Rough figures, taken from calculations and perturbed at random

approximate hybrid DFT (HSE06) run on low quartz (SiO2), complex formed by As substituting for Si and Ga substituting for Si finished: binding energy (positive if bound) for n-type limit, EF = Ec = -0.96 eV
approximate hybrid DFT (HSE06) run on ZrSiO4 [I41/amd], vacancy of O next to interstitial H finished: binding energy (positive if bound) for Fermi level at the host's own trapped electron's level = 0.76 eV
approximate hybrid DFT (HSE06) run on AlN, Ca substituting for Al finished: donor level (0/1+) above Ev = 1.11 eV
approximate hybrid DFT (HSE06) run on ordered Hf0.5Zr0.5O2 [#7], complex formed by La substituting for Zr and W substituting for Hf, atomically ordered alloy finished: binding energy (positive if bound) for La_Zr′ + W_Hf^• → (La_Zr-W_Hf)^× = 0.71 eV
approximate DFT (r2SCAN) run on BeO [P63mc], Pd migration by the interstitial mechanism, wurtzite, charge +2 finished: 3D migration barrier = 1.14 eV
approximate hybrid DFT (HSE06) run on GaN, complex formed by Mg substituting for Ga and Zn substituting for Ga finished: double acceptor level (2-/1-) below Ec = 2.35 eV
approximate hybrid DFT (HSE06) run on monoclinic Ga2O3, complex formed by S substituting for O and Zr substituting for Ga finished: transition level (1+/3+) above Ev = 1.74 eV
approximate hybrid DFT (HSE06) run on tetragonal GeO2, complex formed by F substituting for O and an O vacancy defect finished: donor level (0/1+) above Ev = 3.46 eV
approximate hybrid DFT (HSE06) run on Si, complex formed by a substitutional Ga atom and a substitutional In atom finished: double acceptor level (2-/1-) above Ev = 1.33 eV
approximate DFT (r2SCAN) run on corundum Al2O3 [#167], diffusion of interstitial Ta, charge state +2, unpaired electrons: 1 finished: migration energy barrier along the [0 0 1] direction = 2.61 eV
approximate hybrid DFT (HSE06) run on ZnSe, complex formed by Al substituting for Zn and a Zn vacancy defect finished: binding energy (positive if bound) for EF = Ev + Eg/2 = 0.71 eV
approximate hybrid DFT (HSE06) run on h-BN [#194], complex formed by Be substituting for B and C substituting for N finished: binding energy (positive if bound) for neutral defects = 1.02 eV
approximate hybrid DFT (HSE06) run on zincblende Si0.5Ge0.5, complex formed by B substituting for Si and a Si vacancy defect, atomically ordered alloy (remark: B_Si–v_Si can rearrange into a lower defect) finished: double acceptor level (2-/1-) above Ev = 0.06 eV
approximate hybrid DFT (HSE06) run on 4H-SiC [P63mc], Cl on C's site next to N on C's site finished: binding energy (positive if bound) for n-type limit, EF = Ec = 0.79 eV
approximate hybrid DFT (HSE06) run on rhombohedral LaAlO3 [#167], complex formed by F substituting for O and Mg substituting for Al finished: binding energy (positive if bound) for F_O^• + Mg_Al′ → (F_O-Mg_Al)^× = 0.5 eV
approximate hybrid DFT (HSE06) run on beta-Si3N4 [P63/m], Ge on Si's site next to a vacancy of Si (remark: Ge_Si–v_Si(-4) may not be converged; Ge_Si–v_Si can rearrange into a lower defect; v_Si(-4) may not be converged; v_Si can rearrange into a lower defect) finished: binding energy (positive if bound) for Ge_Si^× + Vac_Si′′′′ → (Ge_Si-Vac_Si)′′′′ = -0.42 eV